Estimates, from a fitted model

For each compound: ML-estimated formation enthalpy [eV/at.]; ML-estimated atomic volume [Å³]; ML-estimated highest phonon frequency [cm⁻¹]; ML-estimated thermal conductivity [W m⁻¹ K⁻¹]
Cs<sub>2</sub>RbGdH<sub>6</sub> (Fm-3m, cubic): -0.42 22 1100 1.55
Li5.747N10.673Si4: -0.94 9.7 1000 11.0
Sc<sub>3</sub>Ag<sub>2</sub>Cl<sub>11</sub>: -1.95 25 340 0.94
copper tin iron oxide Cu2SnFeO4: -1.28 12.7 680 4.05
Tb<sub>2</sub>Al: -0.38 26 220 4.77
Sb<sub>2</sub>Ge<sub>3</sub>S<sub>6</sub>: -0.35 24 360 1.35
Ho<sub>3</sub>MgPt<sub>4</sub>: -1.11 19.9 240 21.7
Li<sub>3</sub>Eu<sub>2</sub>Re<sub>3</sub>O<sub>15</sub>: -2.37 13.0 940 2.85
W2N: -0.18 11.9 560 28.5
Cr<sub>0.4</sub>Ga<sub>1.6</sub>O<sub>3</sub>: -2.27 10.5 770 5.9
PtLi<sub>4</sub>: -0.34 14.5 440 63
BaWAu<sub>2</sub>F<sub>9</sub>: -2.43 15.8 710 0.56
Ag<sub>7</sub>AsO<sub>6</sub> (P2<sub>1</sub>3, cubic): -0.53 14.7 670 1.00
TeSe2: -0.03 28 210 1.59
Ta<sub>5</sub>Bi<sub>4</sub>: -0.03 23 210 4.77
AuS2: -0.02 21 420 7.0
CrAs<sub>2</sub>: -0.22 16.1 320 6.4
Dy<sub>2</sub>Co<sub>3</sub>C<sub>5</sub>: -0.34 11.2 990 11.7
Ir<sub>0.9</sub>Fe<sub>0.1</sub>O<sub>2</sub>: -0.93 10.7 790 52
Cu3Nb4H8N2O12F4: -1.74 10.4 2500 1.27
MnH2NCl2: -0.89 15.5 2200 1.86
KBrO2Cl2: -0.75 23 760 0.71
Tl<sub>2</sub>In<sub>2</sub>Ag<sub>2</sub>Se<sub>7</sub>: -0.38 27 230 0.434
ZrFe: -0.19 16.3 220 45.9